Li3V(SO4)3 (P-1) was studied in ML-DFT (r2SCAN), where its electron effective mass m* equals 27 m_e.

Within ML-DFT (r2SCAN), CdFe$_{2}$GeS$_{4}$ (Cm, no. 8) is found to have an electron effective mass m* of 3 m_e.

Within ML-DFT (r2SCAN), AlCs$_{4}$NbO$_{6}$ (C2, no. 5) is found to have an electron effective mass m* of 0.9 m_e.

Within ML-DFT (r2SCAN), Sr3As2O10 (C2/m) is found to have an electron effective mass m* of 6 m_e.

Bi$_{3}$O$_{9}$Sm$_{2}$Y (Pmn2$_{1}$, no. 31) was studied in ML-DFT (r2SCAN), where its electron effective mass m* equals 0.7 m_e.

Within ML-r2SCAN+rVV10, Mg$_{32}$S$_{6}$Se$_{25}$Te (P$\bar{1}$, no. 2) is found to have an electron effective mass m* of 0.26 m_e.

BaCl$_{2}$O$_{2}$Pb$_{2}$ (C2/m, no. 12) was studied in ML-r2SCAN+rVV10, where its electron effective mass m* equals 0.6 m_e.

KNaO$_{6}$P$_{2}$ (P2$_{1}$/c, no. 14) was studied in ML-DFT (r2SCAN), where its electron effective mass m* equals 0.5 m_e.

AgBiF$_{5}$Rb (C2/c, no. 15) was studied in ML-DFT (r2SCAN), where its electron effective mass m* equals 1.4 m_e.

Within ML-r2SCAN+U, Cl$_{4}$F$_{2}$Rb$_{3}$Ti (I4/mmm, no. 139) is found to have an electron effective mass m* of 18 m_e.

Within ML-DFT (r2SCAN), AsBa$_{2}$MgNa$_{3}$P$_{4}$ (C2/m, no. 12) is found to have an electron effective mass m* of 0.6 m_e.

Within ML-DFT (r2SCAN), F$_{2}$KO$_{6}$RbW$_{2}$ (P$\bar{3}$, no. 147) is found to have an electron effective mass m* of 3 m_e.